# Estimates from a network trained on simulations for real and hypothetical materials

When amorphous Si10Ge5Se85 is calculated with an ML model of a learned potential, the density is 3.75 g/cm³.